Estimates for ideal, clean interfaces

Na(100) [Im$\bar{3}$m] covered by ThRh$_3$(111) [Pm$\bar{3}$m]; ML-estimated r2SCAN+rVV10; work of interfacial separation: 1.35 J/m^2